Estimated by a model fitted to DFT

When a complex of a molybdenum substitutional on gallium and a strontium substitutional on gallium in monoclinic gallia is calculated with ML-DFT-HSE06 (remark: shallow levels aren't counted), the transition level above valence band (0/-1) is 3.59 eV. When C on P's site next to Li on In's site in zinc-blende InP (F-43m) is calculated with ML-estimated DFT-HSE06 (remark: shallow levels aren't counted), the transition level above valence band (+1/0) is 0.12 eV. When F on O's site next to Li on Al's site in alpha-Al2O3 (R-3c) is calculated with ML-DFT-HSE06, the binding energy (positive if they attract) (F_O(+1) + Li_Al(-1) → F_O–Li_Al(0)) is 1.18 eV. We ran estimated DFT-HSE06 on a complex of an indium substitutional on hafnium and a sodium interstitial defect in monoclinic hafnium dioxide (No. 14) and found that its binding energy (positive if they attract) (In_Hf(0) + Na_i(+1) → In_Hf–Na_i(+1)) is 0.27 eV. When a complex of a lanthanum substitutional on zirconium and a carbon interstitial defect in monoclinic zirconium oxide is calculated with ML-predicted DFT-HSE06, the binding energy (positive if they attract) (La_Zr(-1) + C_i(-2) → La_Zr–C_i(-3)) is -0.05 eV. We ran ML-predicted DFT-HSE06 on a complex of an indium vacancy defect and a chromium interstitial defect in bixbyite indium sesquioxide (No. 206) (remark: shallow levels aren't counted) and found that its transition level above valence band (+3/+1) is 0.66 eV. When a complex of a tin substitutional on silicon and a chromium interstitial defect in alpha-quartz silicon dioxide (No. 154) is calculated with ML-estimated DFT-HSE06, the binding energy (positive if they attract) (between neutral defects) is 1.58 eV. When interstitial nitrogen diffusion in diamond-cubic elemental silicon (No. 227) (charge state 0) is calculated with estimated DFT-r2SCAN, the migration barrier is 1.04 eV. We ran ML-estimated DFT-r2SCAN on Fe migration by the interstitial mechanism in ZnO (P63mc) (wurtzite, charge 0) and found that its migration barrier is 0.64 eV. We ran ML-predicted DFT-HSE06 on a complex of a beryllium substitutional on silicon and a lanthanum substitutional on carbon in 4H-carborundum (No. 186) (remark: shallow levels aren't counted) and found that its transition level above valence band (0/-1) is 1.69 eV. We ran estimated DFT-HSE06 on a complex of a substitutional zinc dopant and a vanadium interstitial defect in alpha-germanium (remark: shallow levels aren't counted) and found that its transition level above valence band (+1/0) is 0.08 eV. We ran surrogate DFT-HSE06 on Si on Al's site next to Sn on Al's site in wurtzite AlN (P63mc) and found that its binding energy (positive if they attract) (Si_Al(+1) + Sn_Al(-1) → Si_Al–Sn_Al(0)) is 0.81 eV.